# Learned estimates of DFT results for materials that may not exist

formula  symmetry  theory  lowest plasmon [eV]
Ba2Ir2Pt  C2/c  ML-r2SCAN  10
Ag₅AlGe₄  C2/m  ML-r2SCAN  13
Ir₂AgRu₂  C2/m  ML-r2SCAN  12
Pt₂ZnCu₄  R3̄m  ML-r2SCAN  15